According to ML-r2SCAN with hybrid band edges, the a-Ti0.6Hf0.4O2–4H-SiC interface (remark: a learned potential made the glass; this method failed a lab check) has an electron barrier of -0.13 eV.
At the ML-r2SCAN with hybrid band edges level, the a-Ti0.9Sc0.1O1.95–InAlAs2 interface (remark: a learned potential made the glass; this method failed a lab check) shows an electron barrier of 0.45 eV.